Approximate values: calculated results with some random noise added.

Property: (2+/+) defect level above the top of the valence band; system: the Ge–N complex (Ge_{Al}–N_{i}) in wurtzite AlN (P6_3mc, hexagonal); approximate HSE06 value: 1.63 eV.
This section concerns the vacancy–H complex (V_{Ge}–H_{i}) in α-quartz GeO2 (P3_121, trigonal) (remark: v_Ge–H_i(+1) can rearrange into a lower defect; v_Ge–H_i can rearrange into a lower defect), whose (+/0) defect level above the top of the valence band in approximate PBE0 is 3.0 eV.
Method: approximate PBE0; property: (-/2-) defect level above the top of the valence band; structure: the Ca–F complex (Ca_{Hf}–F_{O}) in monoclinic HfO2 (remark: at or just beyond a band edge in HSE06); value: 6.1 eV.
The approximate HSE06 (+/0) defect level above the top of the valence band for the Si–W complex (Si_{Hf}–W_{Hf}) in ordered Hf0.5Zr0.5O2 (Pc, monoclinic, ordered alloy structure) is 4.13 eV.
Question: For the Re–Se complex (Re_{Mo}–Se_{S}) in 2H-MoS2, what is the acceptor ionization energy (0/-) in approximate HSE06? Answer: about 1.35 eV.
The value we adopt for the approximate HSE06 (+/0) defect level above the top of the valence band of the Cl–vacancy complex (Cl_{O}–V_{Al}) in alpha-Al2O3 (R-3c, rhombohedral) (remark: Cl_O–v_Al can rearrange into a lower defect) is 1.8 eV.
For Al on Ga's site next to a vacancy of In in InGaZnO4 (P2/m, an ordered alloy) (remark: the host may rearrange around Al_Ga–v_In(0); Al_Ga–v_In(-2) can rearrange into a lower defect; Al_Ga–v_In can rearrange into a lower defect), we find the approximate PBE0 (0/2-) defect level above the top of the valence band to be 1.7 eV.
With exchange and correlation described by approximate HSE06, the (0/2-) defect level above the top of the valence band for Al on Zr's site next to Y on Hf's site in HfZrO4 (Pc, an ordered alloy) is 1.6 eV.
Using approximate PBE0, we find that the (-/2-) defect level above the top of the valence band for Al on Si's site next to Hf on Si's site in β-Si3N4 (P63/m) (remark: some electrons of Al_Si–Hf_Si(-2) may be the host's own) is about 6.01 eV.
The value we adopt for the approximate r2SCAN (4-/6-) defect level above the top of the valence band of the Ti–O complex (Ti_{Hf}–O_{i}) in HfO2 (Pca2_1, orthorhombic) (remark: Ti_Hf–O_i(-6) may not be converged) is 4.95 eV.
The approximate HSE06 prediction for the (3+/2+) defect level above the top of the valence band of the F–N complex (F_{O}–N_{O}) in rhombohedral perovskite LaAlO3 (remark: the host may rearrange around F_O–N_O(+3); the host may rearrange around F_O–N_O(+2)) is 1.33 eV.
For reference, the approximate PBE0 (+/-) defect level above the top of the valence band for Si on Hf's site next to interstitial H in HfO2 (Pca21) is 4.10 eV.
The approximate HSE06 prediction for the (-/2-) defect level above the top of the valence band of the Cu–N complex (Cu_{Ga}–N_{As}) in cubic GaAs is 0.4 eV.
Based on approximate r2SCAN, the (0/2-) defect level above the top of the valence band for Ge on Zr's site next to Ge on Zr's site in monoclinic ZrO2 (P21/c) is estimated at 3.03 eV.
